## K2NpO4 in I4/mmm
ML-r2SCAN results
lead of parallel spins over the best other order: -12 meV per magnetic atom

## Al1 Fe2 O6 P1 in No. 143
ML-r²SCAN+U results
lead of parallel spins over the best other order: -10 meV per magnetic atom

## Al3 Cr2 La3 O12 in No. 6
ML-r²SCAN+U results
lead of parallel spins over the best other order: -11 meV per magnetic atom

## O6 Pu2 Sr1 in No. 58
ML-r2SCAN results
lead of parallel spins over the best other order: 1 meV per magnetic atom